Pt₃Sn (111)/SrO (001) (rock salt structure); ML-r²SCAN+rVV10 with HSE06 band edges; φBn 2.6 eV
Ag (001)/YOF (0001) (rhombohedral oxyfluoride structure); ML-r²SCAN+rVV10 with HSE06 band edges; φBn 2.9 eV
Fe (110)/YTaO₄ (010) (M′-fergusonite structure); ML-r²SCAN+rVV10 with HSE06 band edges; φBn 1.1 eV
Pb(111) on PbWO4(101) (scheelite structure); ML-r²SCAN+rVV10 with HSE06 band edges; φBn 1.8 eV
Cu (111)/Y₂Si₂O₇ (110) (thortveitite structure); ML-r²SCAN+rVV10 with HSE06 band edges; φBn 2.6 eV
W (110)/Bi₂O₃ (1̄01) (bismite structure); ML-r²SCAN+rVV10 with HSE06 band edges; φBn 1.3 eV
K (110)/AlF₃ (101̄0) (rhombohedral trifluoride structure); ML-r²SCAN+rVV10 with HSE06 band edges; φBn 1.7 eV
Sn (100)/LiTaO₃ (112̄0) (lithium niobate structure); ML-r²SCAN+rVV10 with HSE06 band edges; φBn 1.0 eV